Within ML-DFT (LDA), triclinic Cu2Al4ScMg4LaSi6 (space group P-1) is found to have a bulk modulus of 86 GPa.
hexagonal TiSi7As8S8 (space group P6322) was studied in ML-r2SCAN+rVV10, where its bulk modulus equals 27 GPa.